Estimates, from a fitted model

By comparison, the ML-estimated static relative permittivity of Lu₂MnFeO₆ is 18.1.
By comparison, the ML-estimated static relative permittivity of Cs2H6PtC4S4O3 is 5.3.